{"compound": "La3Ni7In2", "space_group": "R-3m", "method": "ML-r2SCAN", "absorption of a small sphere in water (700 to 1350 nm) [μm²/μm³]": 4.63}
{"compound": "In9Cu5Ni3", "space_group": "P2/m", "method": "ML-r2SCAN", "absorption of a small sphere in water (700 to 1350 nm) [μm²/μm³]": 3.24}
{"compound": "SrCaMgSi3", "space_group": "Fmmm", "method": "ML-r2SCAN", "absorption of a small sphere in water (700 to 1350 nm) [μm²/μm³]": 9.8}
{"compound": "CuAg2Zn9", "space_group": "P-3", "method": "ML-r2SCAN", "absorption of a small sphere in water (700 to 1350 nm) [μm²/μm³]": 3.27}
{"compound": "half-Heusler CaAuBi", "method": "ML-r2SCAN+rVV10", "absorption of a small sphere in water (700 to 1350 nm) [μm²/μm³]": 3.29}
{"compound": "La2Ir3AuSi4", "space_group": "P-4m2", "method": "ML-r2SCAN", "absorption of a small sphere in water (700 to 1350 nm) [μm²/μm³]": 5.87}
{"compound": "ZrAu4ZnAl2", "space_group": "R-3m", "method": "ML-r2SCAN", "absorption of a small sphere in water (700 to 1350 nm) [μm²/μm³]": 4.63}
{"compound": "La3Cu4Si4", "space_group": "Immm", "method": "ML-r2SCAN", "absorption of a small sphere in water (700 to 1350 nm) [μm²/μm³]": 6.14}
{"compound": "Ca3Pt2Al2", "space_group": "Immm", "method": "ML-r2SCAN", "absorption of a small sphere in water (700 to 1350 nm) [μm²/μm³]": 6.34}
{"compound": "CuMo2PdPtAu", "space_group": "P-1", "method": "ML-r2SCAN", "absorption of a small sphere in water (700 to 1350 nm) [μm²/μm³]": 3.32}
{"compound": "Mg4LaAg", "space_group": "P4/mcc", "method": "ML-r2SCAN", "absorption of a small sphere in water (700 to 1350 nm) [μm²/μm³]": 3.77}
{"compound": "BaMg2Ga", "space_group": "P63/mmc", "method": "ML-r2SCAN", "absorption of a small sphere in water (700 to 1350 nm) [μm²/μm³]": 5.99}
{"compound": "Ta10Ge7", "space_group": "P-31m", "method": "ML-r2SCAN", "absorption of a small sphere in water (700 to 1350 nm) [μm²/μm³]": 4.67}
{"compound": "Sc2Ir6PdPt3Au2", "space_group": "P4/mmm", "method": "ML-r2SCAN", "absorption of a small sphere in water (700 to 1350 nm) [μm²/μm³]": 3.12}
{"compound": "YAsS", "space_group": "Pnma", "method": "ML-r2SCAN", "absorption of a small sphere in water (700 to 1350 nm) [μm²/μm³]": 3.27}
{"compound": "Ba2SrPd2", "space_group": "Immm", "method": "ML-r2SCAN", "absorption of a small sphere in water (700 to 1350 nm) [μm²/μm³]": 8.7}